Estimated by a model fitted to DFT

Compound & Theory & Remark & Work of separation [J/m²] \\
\hline
Pt3Sn(111)–N-terminated tungsten carbide-type TaN(0001) interface & ML-r2SCAN+rVV10 & this method has passed no lab check, and failed one on pairs that react & 2.1 \\
fcc Ag(100)/monoclinic CuAl(10-1) junction & ML-r2SCAN+rVV10 & - & 2.1 \\
hexagonal Re(10-11)/hexagonal LaGa2(10-12) junction & ML-r2SCAN+rVV10 & - & 3.4 \\
Cu3Au(111) on LiYF4(101) (scheelite structure) & ML-r2SCAN+rVV10 & this method failed a lab check: a work of adhesion's change between two substrates & 0.4 \\
hexagonal ScB2(10-11)/1T'-MoTe2(001) junction & ML-r2SCAN+rVV10 & - & 0.8 \\
Fd-3m LaMg2(100) on P-4m2 InGaSb2(100) [zincblende (110)] & ML-r2SCAN+rVV10 & this method failed a lab check: work of separation & 2 \\
Fm-3m Au(100) on I4/mcm KN3(001) & ML-r2SCAN+rVV10 & this method failed a lab check: work of separation & 0.4 \\
P4/mbm Ta3B2(111) on C2/m TaAs2(20-1) & ML-r2SCAN+rVV10 & - & 3.8 \\
tetragonal Zr3Si(100)/orthorhombic Cs2S3(010) junction & ML-r2SCAN+rVV10 & this method failed a lab check: work of separation & 1.4 \\
chalcopyrite MgGeP2(100)/cuprite Cu2O(111) junction & ML-r2SCAN+rVV10 & - & 1.3 \\
orthorhombic SrSn(001)/cubic ZrN(100) junction & ML-r2SCAN+rVV10 & - & 1.1 \\
C15 MgCu2(111)/cubic NiMnSb(100) junction & ML-r2SCAN+rVV10 & - & 2.9 \\
fcc Ag(111)/tetragonal ZrAl3(001) junction & ML-r2SCAN+rVV10 & - & 2.3 \\
B2 TiRe(111)/fcc Rh(111) junction & ML-r2SCAN+rVV10 & - & 5.1 \\
P-421m AgYTe2(100) on Fm-3m SnTe(100) & ML-r2SCAN+rVV10 & - & 0.6 \\
L12 Ni3Si(110)/tetragonal RbN3(112) junction & ML-r2SCAN+rVV10 & this method failed a lab check: work of separation & 1 \\
tetragonal CuMnAs(100)/enargite-type Cu3PSe4(010) junction & ML-r2SCAN+rVV10 & this method failed a lab check: work of separation & 1.5 \\
L21 Co2FeAl(110)/hexagonal Zr(10-11) junction & ML-r2SCAN+rVV10 & - & 4.1 \\
F-43m NiMnSb(110) on Fm-3m TiN(100) & ML-r2SCAN+rVV10 & - & 1.7 \\
cubic KMgF3(110)/tetragonal ZnGeP2(101) junction & ML-r2SCAN+rVV10 & - & 0.5 \\
cubic ScPtSb(110)/orthorhombic BaZnOS(010) junction & ML-r2SCAN+rVV10 & - & 0.7 \\
cubic VN(100)/γ′-Cu3Al(001) junction & ML-r2SCAN+rVV10 & - & 1.6 \\
Cmc21 Rb2Se3(110) on R-3 YI3(0001) & ML-r2SCAN+rVV10 & - & 0.2 \\
Fm-3m Yb(100) on I41/amd Sn(100) & ML-r2SCAN+rVV10 & - & 1.8 \\
P63/mmc Co(0001) on P4/mcc NbTe4(100) & ML-r2SCAN+rVV10 & - & 1.4 \\
hexagonal NbSe2(0001)/cubic Tl2PtCl6(111) junction & ML-r2SCAN+rVV10 & this method failed a lab check: work of separation & 0.3 \\
hexagonal Ti(10-11)/4H SiC(10-10) junction & ML-r2SCAN+rVV10 & this method failed a lab check: work of separation & 4.9 \\
fcc Cu(100)/PuBr3-type DyCl3(021) junction & ML-r2SCAN+rVV10 & this method failed a lab check: work of separation & 0.6 \\
cubic CoSi(100)/bcc W(110) junction & ML-r2SCAN+rVV10 & - & 4.6 \\
hexagonal Zn(0001)/cubic PtAl(111) junction & ML-r2SCAN+rVV10 & - & 2.8 \\
monoclinic Ba3As14(010)/rock-salt KI(110) junction & ML-r2SCAN+rVV10 & - & 0.3 \\
hexagonal NdGa2(10-11)/hexagonal ZnO(0001)A junction & ML-r2SCAN+rVV10 & this method failed a lab check: work of separation & 2.7 \\